glassy SiO$_2$-La$_2$O$_3$-Sc$_2$O$_3$ (27.4 mol% La$_2$O$_3$ and 9.6 mol% Sc$_2$O$_3$, balance SiO$_2$)
functional: ML-r²SCAN
remark: a learned potential made the glass
predicted E$_{gap}$ (incl. tail states): 4.50 eV

cadmium sulfide (10-10) covered by niobium nitride
functional: ML-r²SCAN
interface energy per unit area: 0.09 J m⁻²

trigonal Ta$_5$VC$_3$ (P31m, #157)
functional: ML-r²SCAN
bulk modulus: 263 GPa

TlCuSe4 (Pna21), interstitial Cu, in the growth that favours it most
functional: ML-r²SCAN+rVV10 with HSE06 band edges
remark: further charges may be stable
energy of defect formation with the Fermi level at the gap centre: 0.83 eV